{"compound": "Pnma SnS(100) on P-6m2 LiPd(0001)", "method": "ML-r2SCAN+rVV10", "remark": "this method failed a lab check", "work of separation [J/m²]": 1.46}